# Surrogate-model predictions for possibly hypothetical materials (not simulated directly)

* Sc3CrO (P63/mmc): ML-r2SCAN meta-GGA magnetization 0.121 T